# Surrogate-model predictions for materials that may not exist (not first-principles results)

a Zn<sub>0.5</sub>Cd<sub>0.5</sub>S<sub>0.8125</sub>Te<sub>0.1875</sub>/Si<sub>1−x</sub>Ge<sub>x</sub> (x = 0.84375) heterostructure on Si<sub>0.5</sub>Ge<sub>0.5</sub>(001) was studied in ML-HSE06 with spin–orbit coupling (remark: this method failed a lab check), where its hole barrier from the first layer into the second equals -1.24 eV.
Within ML-r²SCAN, the neutral lithium vacancy (V<sub>Li</sub>) in lithium barium silicide (LiBa<sub>2</sub>Si<sub>3</sub>) (Fddd, orthorhombic) (at the Li-rich extreme) is found to have a formation energy of 1.30 eV.
Within ML-HSE, silicon-site selenium (Se<sub>Si</sub>) in YNaSiS<sub>4</sub> (C2/c, monoclinic) (remark: further charges may be stable) is found to have a transition level above valence band (+1/0) of 1.17 eV.
largely disordered Pb3Al on amorphous ZrO2 with 4.5 O/nm² between them was studied in ML-r²SCAN (remark: a learned potential made the glass), where its unrelaxed work of separation equals 3.33 J/m².
Within ML-r²SCAN, a (20-1)-oriented ordered Zr<sub>0.8</sub>Ti<sub>0.2</sub>C surface (C2/m, monoclinic) is found to have a work function of 4.04 eV.
Within ML-r2SCAN+rVV10 with HSE06 band edges, oxygen-site fluorine (F<sub>O</sub>) in barium bismuth oxide (Ba<sub>4</sub>Bi<sub>2</sub>O) (I4mm, tetragonal) (Δμ at the growth limit of lowest defect ΔH<sub>f</sub>) (remark: further charges may be stable) is found to have a formation energy with Fermi level in mid gap of -0.50 eV.
Within ML-HSE, CaCd2TiTaN5 (Cc) is found to have a static dielectric constant of 12.8.
cubic Na<sub>2</sub>Se(111) deposited on hexagonal WSe<sub>2</sub>(0001), fit 2 was studied in ML-r2SCAN+rVV10 with HSE06 band edges, where its valence offset (film less substrate) equals 0.24 eV.
Within ML-HSE, InFe2AgTeSe3 (Pm) is found to have an estimated band gap of 1.52 eV.
Within ML-r²SCAN, InLaTeS<sub>6</sub> (P312, trigonal) is found to have an electronic permittivity of 7.43.
Mg2In11 (Pm-3) was studied in ML-r²SCAN, where its plasma frequency equals 6.40 eV.
Within ML-HSE, amorphous Ga9As9Se82 (remark: a learned potential made the glass) is found to have an estimated gap without tail states of 1.97 eV.
Within ML-r2SCAN+rVV10, C<sub>38</sub>H<sub>32</sub>Ge<sub>2</sub> (C2, monoclinic) is found to have an electron effective mass of 4.7 m_e.
Within ML-r²SCAN, the Ba-Rh-In compound BaRhIn<sub>2</sub> (Cmcm, orthorhombic) is found to have a resistivity at 300 K of 32.8 μΩ cm.
Within ML-r2SCAN+rVV10 with HSE06 band edges, a cubic V<sub>3</sub>Sn(100) contact to rhombohedral AlF<sub>3</sub>(0001), fit 4 (remark: this method failed a lab check) is found to have an electron barrier of 2.75 eV.
Within ML-r2SCAN with HSE06's shift, amorphous Ti67Co33 oxide (remark: a learned potential made the glass; this method failed a lab check) is found to have an estimated Tauc gap of 3.88 eV.
Within ML-r2SCAN+rVV10, the (110) facet of Ba-Zn-Fe-Bi compound Ba<sub>4</sub>ZnFeBi<sub>8</sub> (P4/nmm, tetragonal) is found to have a surface energy of 0.56 J/m2.
Within ML-PBE0, ordered CsRb<sub>1.5</sub>K<sub>0.5</sub>NbO<sub>4</sub> (P1, triclinic) is found to have a static dielectric constant of 8.4.
Within ML-r2SCAN with HSE06's shift, 47.4SiO<sub>2</sub>·20.4Al<sub>2</sub>O<sub>3</sub>·11.2Na<sub>2</sub>O·21.1HfO<sub>2</sub> glass (remark: a learned potential made the glass; this method failed a lab check) is found to have an estimated Tauc gap of 6.19 eV.
Within ML-r2SCAN+rVV10, cubic PrB<sub>6</sub>(111)/cubic Cu(110), fit 2 (remark: this method failed a lab check) is found to have a work of separation of 2.15 J/m².
The (0001) surface of K4HgSb2 (R-3m) was studied in ML-r2SCAN+rVV10, where its surface energy equals 0.20 J/m2.
Within ML-r2SCAN+rVV10 with HSE06 band edges, Hf(0001) bonded to Sr-terminated orthorhombic perovskite-type SrHfO<sub>3</sub>(010) is found to have an electron barrier of 1.21 eV.
C<sub>2</sub>H<sub>9</sub>SiN<sub>2</sub> (Cc, monoclinic) was studied in ML-r2SCAN+rVV10, where its electron effective mass equals 1.36 m_e.
Within ML-r2SCAN with HSE06 band edges, HfGa<sub>3</sub>/α-Ga<sub>2</sub>O<sub>3</sub>(11-20) (remark: this method failed a lab check) is found to have an electron barrier of 0.25 eV.
Within ML-r²SCAN, the Ca-Rh-In compound Ca<sub>8</sub>RhIn<sub>2</sub> (C2/m, monoclinic) is found to have a bulk modulus of 28.2 GPa.
Ca<sub>2</sub>GaC<sub>2</sub>N<sub>5</sub> (Cmc2<sub>1</sub>, orthorhombic) was studied in ML-r²SCAN, where its electron effective mass equals 0.71 m_e.
Within ML-HSE, SnYLiSO<sub>3</sub> (P-1, triclinic) is found to have an estimated band gap of 3.44 eV.
Within ML-r2SCAN+rVV10 with HSE06 band edges, cubic NaI(100) deposited on rhombohedral Bi<sub>2</sub>Te<sub>3</sub>(0001) is found to have a valence offset (film less substrate) of -0.80 eV.
Within ML-r²SCAN, a (100)-oriented ordered Mg<sub>0.0625</sub>Zn<sub>0.9375</sub>NiTe<sub>2</sub> surface (I-4m2, tetragonal) is found to have a surface energy of 0.43 J/m2.
(SnO<sub>2</sub>)<sub>0.649</sub>(Ga<sub>2</sub>O<sub>3</sub>)<sub>0.176</sub>(In<sub>2</sub>O<sub>3</sub>)<sub>0.176</sub> glass was studied in ML-r2SCAN+rVV10 (remark: a learned potential made the glass), where its formation energy equals -1.82 eV/atom.
tetragonal In(101)/TiSi<sub>2</sub>(001) [Fddd] was studied in ML-r2SCAN+rVV10 (remark: this method failed a lab check), where its work of separation equals 1.76 J/m².
Within ML-r2SCAN, quasi-harmonic to first order, calcium magnesium molybdenum oxide (Ca<sub>6</sub>MgMo<sub>3</sub>O<sub>16</sub>) (P2<sub>1</sub>/m, monoclinic) is found to have a mean linear thermal expansion at 300 K by r2SCAN of 11.0 10⁻⁶/K.